Neural-network predictions (not calculations).

ML-r²SCAN+rVV10 gives an AgMg(110)/Ta-terminated TaN(10−11) (tungsten carbide structure) stack (remark: this method failed a lab check) a work of separation of 2.68 J/m2. ML-DFT (r2SCAN) predicts that tetragonal LaFeGe<sub>3</sub> (I4mm) has an electron-phonon resistivity at 300 K of 35.8 μΩ·cm. ML-DFT (PBEsol) predicts that cubic PdBi<sub>2</sub> (Fm-3m) has an estimated E<sub>g</sub> of 0.00 eV. ML-r²SCAN+D3 predicts that amorphous Sb25As13Te54Se8 (remark: a learned potential made the glass) has a ΔE<sub>f</sub> of 0.02 eV per atom.